Calculated results with some random noise added

{"formula": "4H-silicon carbide", "case": "C vacancy next to substitutional vanadium on the Si site", "xc": "approximate DFT-HSE06", "binding energy (positive if they attract) (between neutral defects) [eV]": 2.11}